Estimates, from a fitted model

ML-estimated band gap energy [eV]:
K₂Zn(GeSe₃)₂: 2.17
Zn₃As₀.₂P₁.₈O₈: 5.35
Ta₁.₈Nb₀.₂Te₂O₉: 3.71
Al₂Ag₂Bi₂O₃Cl₈: 2.93
Mo₀.₂W₀.₈S₂: 2.08
CdTi4N10H10Br2: 2.44
CaYCuS₃: 2.57
ScPSe₄: 1.56